cubic ErNiSb(110) covered by cubic K2PdCl6(110); ML-r2SCAN+rVV10 (remark: this method failed a lab check); work of separation (WoS): 1.71 J/m²
monoclinic AlIr(OH)6 (001) surface (space group #4); ML-r2SCAN meta-GGA; γ_surf: 0.62 J/m²
amorphous Ge19S34Si47; ML-r2SCAN+rVV10 (remark: a learned potential made the glass); elastic modulus: 59 GPa
K3Ag3Nb2S8 (space group P41); ML-r2SCAN+rVV10; shear modulus of elasticity: 8.6 GPa
hexagonal CsAcTe2 (space group #194); ML-r2SCAN+rVV10; hole effective mass: 1.06 m_e
tetragonal Ag2Sn2Si3P6 (space group #121); ML-r2SCAN meta-GGA; bulk modulus B0: 69 GPa
YB2/ZnO(000-1); ML-r2SCAN meta-GGA; interface energy E_int: -4.44 J/m²
rhombohedral TaIO6 (space group #148); ML-HSE06 hybrid DFT; predicted electronic band gap: 3.58 eV
orthorhombic Rb2YCl5 (space group #62), at T = 300 K; ML-r2SCAN+rVV10; κL (isotopically pure): 0.64 W/(m K)
C12H9BrN2O2Ru (space group P21/c); ML-r2SCAN+rVV10; formation energy: -0.14 eV per atom
amorphous Si73Sc15Al12 oxynitride with 36% N; ML-r2SCAN meta-GGA (remark: a learned potential made the glass); predicted gap with tail states: 3.14 eV
monoclinic Pu2I5 (space group #11); ML-r2SCAN+rVV10; unscreened plasma frequency: 0.40 eV